Provenance: each value below was estimated by a machine-learned model emulating the named method, and none was calculated or measured. Some random noise has been added.

Density functional theory with surrogate HSE06 puts the neutral complex binding energy for a complex of Ni substituting for Si and substitutional Nb on the Ge site at nearest-neighbour separation in SiGe (F-43m) at 1.79 eV.
The segregation energy (best interface site versus semiconductor bulk, negative values favour pile-up) for the Ta_i defect in the interfacial region of WGe2/Si(111) (remark: an idealized interface), according to surrogate r2SCAN, is -2.02 eV.
Note on a defect pair in ZnO (P63mc) with substitutional B on the Zn site next to the Y_Zn substitutional defect: complex binding energy (sum of the two neutral formation energies minus that of the neutral pair) with surrogate HSE06 is 0.8 eV.
Next is the nearest-neighbour pair of one Na atom in an interstitial position and C occupying one F site in fluorite CaF2, where surrogate HSE06 puts the pairing energy (isolated neutral defects minus neutral pair, positive if bound) at about 3.86 eV.
If surrogate r2SCAN is used for TiN(001) deposited over H at a dose of 5.1e14 cm^-2 on corundum-type Al2O3(0001) (remark: not checked against measurements), the resulting work of adhesion (energy per area to part the interface into relaxed surfaces, leaving the impurity where the energy is lower) is about 0.1 J/m2.
With the surrogate r2SCAN functional, the interface segregation energy for the N_Si substitutional defect at the interface of Hf3Ge2 (U3Si2 type) on Si(001) (remark: an idealized interface) works out to -2.54 eV.
